Q: What does ML-r2SCAN meta-GGA give for ZnCrSn6Ge6O2 in Pm, monoclinic (remark: probably metallic, and in good metals electrons carry most of the heat)?
A: The glass limit of κ_lat is 0.561 W m-1 K-1.